compound; space group; case; theory; remark; result
C13H9MnNGe4; C2/c; -; ML-r²SCAN+rVV10; -; electron effective mass 3.9 electron masses
rhombohedral GaMgAsSe; R3m; -; ML-DFT-r2SCAN; -; shear modulus 29.3 GPa
amorphous germanium-selenium-sulfur (23 at.% Ge, 19 at.% Se and 58 at.% S); -; -; an ML model of a learned potential; -; density 2.70 g/cm³
triclinic C10H8I3InO2; P-1; -; ML-r²SCAN+rVV10; -; hole mass 3.6 m_e
β-Ti; -; dilute Rh solute; ML-DFT-r2SCAN; -; heat of solution from its element -1.66 eV
Tl2SnS3; Cmcm; -; ML-DFT-r2SCAN; -; hole mass 0.64 m_e
tetragonal Zn2CuTi5; I4/mmm; -; ML-DFT-r2SCAN; -; formation energy -0.12 eV per atom
iron-lanthanum-silicon glass (68 at.% Fe, 23 at.% La and 9 at.% Si); -; -; ML-DFT-r2SCAN; a learned potential made the glass; density 6.73 g/cm³
monolayer α-In2Se3 (tetrahedral In down) on VTe2; -; -; ML-r²SCAN+rVV10; -; unrelaxed work of separation 0.24 J/m²
Ir4ZnAl3; Im-3m; (111) surface; ML-DFT-r2SCAN; -; adsorption energy of S by r2SCAN -1.89 eV
β-AlGaO3/β-Al0.75Ga1.25O3 heterostructure on a (001) β-AlIn0.5Ga0.5O3 substrate; -; -; an ML model of a dielectric-dependent hybrid+SOC; this method failed a lab check; electron barrier from the first layer into the second -0.27 eV
orthorhombic ZnBaPtCa2; Imm2; -; ML-DFT-r2SCAN; -; plasma frequency 3.44 eV
bilayer Zr2PTe2; -; -; ML-r²SCAN+rVV10; this method failed a lab check; work of separation 0.361 J/m²
orthorhombic Cd2Zn14Mg8Te3S21; Cmc2_1; -; ML-HSE06 with spin-orbit coupling where it matters, over all directions; -; electron effective mass 0.238 electron masses
orthorhombic Sc2CaS4(0 1 3) surface; Pnma; from the bulk band edges; ML-r²SCAN+rVV10; -; ionization energy 5.85 eV
orthorhombic TaLiS3; Cmcm; -; ML-DFT-r2SCAN; without LO-TO splitting; highest zone-center phonon 427 cm⁻¹
Pmmn Ag3Sn(001) on Pnnm FeP2(001); -; -; ML-r²SCAN+rVV10; this method failed a lab check; work of separation 1.89 J/m²
β-Al0.5In0.5GaO3/β-Al1.5In0.5O3 heterostructure on a (−201) β-Al0.5Ga1.5O3 substrate; -; -; an ML model of a dielectric-dependent hybrid+SOC; this method failed a lab check; electron barrier from the first layer into the second 0.91 eV
trigonal ordered Mg0.5Cd0.5Te; P3m1; native Te interstitial (Te_i), in the growth regime where the defect forms most readily; ML-r²SCAN+rVV10 with HSE06 band edges; further charges may be stable; formation energy with Fermi level in mid gap 1.60 eV
amorphous niobium-silicon-nitrogen-hydrogen (10 at.% Nb, 39 at.% Si, 10 at.% N and 41 at.% H, mass density 2.081 g cm⁻³); -; -; ML-DFT-r2SCAN; a learned potential made the glass; static dielectric constant 11.3
monoclinic Al2InSb3; Cc; Mg dopant on an In site (Mg_In), in the growth regime where the defect forms most readily; ML-r²SCAN+rVV10 with HSE06 band edges; further charges may be stable; formation energy with Fermi level in mid gap 0.06 eV
amorphous germanium-arsenic-tellurium-selenium (26 at.% Ge, 3 at.% As, 27 at.% Te and 44 at.% Se); -; -; ML-r²SCAN+rVV10; a learned potential made the glass; density 4.65 g/cm³
monoclinic In2Te2Se; Cc; T = 300 K; ML-r²SCAN+rVV10; -; isotopically pure lattice thermal conductivity 1.73 W/(m K)
CaHfZn6; Pmmm; -; ML-DFT-r2SCAN; -; plasma frequency 4.63 eV